Machine-learning estimates, not calculations

{"formula": "In(101) on Si3N4(0001) (β-silicon nitride structure)", "xc": "ML-r2SCAN+rVV10", "remark": "this method failed its lab check", "work of separation [J/m²]": 0.9}
{"formula": "CaMg2Bi2 (0001) on Bi2In4S9 (100)", "xc": "ML-r2SCAN+rVV10", "work of separation [J/m²]": 0.5}
{"formula": "P-6m2 MoP(0001) on I4/mcm W2B(101)", "xc": "ML-r2SCAN+rVV10", "work of separation [J/m²]": 5.9}
{"formula": "K2HgO2 (001) on Sb2S3 (100)", "xc": "ML-r2SCAN+rVV10", "work of separation [J/m²]": 0.3}
{"formula": "WN (10-10) on YPd3 (110)", "xc": "ML-r2SCAN+rVV10", "work of separation [J/m²]": 2.1}
{"formula": "I4/mmm TiAl3(112) on Pnma NdRhO3(100)", "xc": "ML-r2SCAN+rVV10", "remark": "this method failed a lab check: work of separation", "work of separation [J/m²]": 3.9}
{"formula": "R-3m KPrS2(10-14) on R-3m KLaS2(10-14)", "xc": "ML-r2SCAN+rVV10", "work of separation [J/m²]": 1}
{"formula": "Pb3O4 (100) on SrF2 (110)", "xc": "ML-r2SCAN+rVV10", "work of separation [J/m²]": 0.5}
{"formula": "Co2FeAl (100) on SrRuO3 (010)", "xc": "ML-r2SCAN+rVV10", "work of separation [J/m²]": 4.4}
{"formula": "Mo2N (101) on Al (111)", "xc": "ML-r2SCAN+rVV10", "work of separation [J/m²]": 4.6}
{"formula": "NiF2 (110) on Ca3SnO (110)", "xc": "ML-r2SCAN+rVV10", "work of separation [J/m²]": 1.2}
{"formula": "Cmmm BiTi8O7(010) on Pm-3m FeRh(100)", "xc": "ML-r2SCAN+rVV10", "work of separation [J/m²]": 2.4}
{"formula": "Ta (110) on RbI (110)", "xc": "ML-r2SCAN+rVV10", "remark": "this method failed a lab check: work of separation", "work of separation [J/m²]": 0.5}
{"formula": "HfSi (110) on KAlF4 (001)", "xc": "ML-r2SCAN+rVV10", "remark": "this method failed a lab check: work of separation", "work of separation [J/m²]": 0.4}
{"formula": "Fm-3m NdSb(100) on Fm-3m Al(110)", "xc": "ML-r2SCAN+rVV10", "work of separation [J/m²]": 1.1}
{"formula": "Cu3Ge (100) on Nb2C (100)", "xc": "ML-r2SCAN+rVV10", "work of separation [J/m²]": 3.4}